Q: What does ML-DFT (r2SCAN) give for CuGe2LaPd (P4/nmm, #129)?
A: The Debye temperature is 305 K.

Task: estimate the ML-r2SCAN+rVV10 result for O5Sb2Sr2 (P21/c, #14).
Answer: distance to the next conduction band 0.14 eV

Q: What does ML-r2SCAN + SOC give for BrClGd (P63mc, #186)?
A: The valence spin splitting is 2.04 meV.

Task: estimate the ML-r2SCAN+U result for LTT Nd2NiO4 (remark: 4f moments left out).
Answer: largest atomic moment 1.63 μB

Q: What does ML-r2SCAN+rVV10 give for a neutral Hg vacancy in Hg2SnSiAs4 (I-4) (Hg-rich)?
A: The unrelaxed formation energy is 1.77 eV.

Q: What does ML-r2SCAN+rVV10 give for H3C3N2 (P-1)?
A: The vibrational free energy (200 K) is 200.6 meV/atom.

Q: What does ML-r2SCAN shifted to the HSE06 gap give for Al2O6Tl2Zn (P-1, #2)?
A: The onset of direct absorption at 1 per μm is 3.02 eV.

Task: estimate the ML-DFT (r2SCAN) result for GaRh2Ti3 (P4/mmm, #123).
Answer: daylight through a 10 nm film 23.2 %